Estimates for ideal, clean interfaces

## tetragonal Zr2Si(101) on a hexagonal MoSe2(0001) substrate
ML-estimated r2SCAN+rVV10 results
remark: this method failed a lab check: work of separation
ideal work of separation: 0.97 J m-2